trigonal FeBiTeO6 [P312, no. 149] features an ML-estimated c lattice parameter of 6.38 Å.

tetragonal CsMg4Sb3 [P4/mmm, no. 123] features an ML-estimated c lattice parameter of 12.49 Å.

Gd6B4Al43 [P63/mcm] features an ML-estimated c lattice parameter of 7.09 Å.